Properties predicted by machine learning for materials that may not exist

Crystal, Symmetry, Functional, Distance to the next valence band [eV]
Na2CaH4, I4/mmm, ML-r2SCAN, 0.165
C6H10CdI4N2, P2_1/c, ML-r2SCAN+rVV10, 0.002
AuSr2O2I, R-3m, ML-r2SCAN, 0.000
NbTiYO6, P2_1/c, ML-r2SCAN, 0.002
C10H14CdBr8O2, P-1, ML-r2SCAN+rVV10, 0.013
C7H11N3S, P21/m, ML-r2SCAN+rVV10, 0.002
TaO2At, Cmcm, ML-r2SCAN, 0.034
La2YCuSe5, Pnma, ML-r2SCAN, 0.022
Sn3SN2OF4, Cmc21, ML-r2SCAN+rVV10, 0.084
BaRb4As6O18, P31c, ML-r2SCAN, 0.000
KNF6, R-3m, ML-r2SCAN, 0.005
NbTiLaO6, P2_1/c, ML-r2SCAN, 0.001